Surrogate-model predictions

Calculations on Ag on Hf's site next to Si on O's site in monoclinic HfO2 (P21/c) with ML-predicted HSE yield a binding energy E_b for (Ag_Hf-Si_O) (q = +3) from Ag_Hf (q = -3) + Si_O (q = +6) (positive if bound) of 4.82 eV.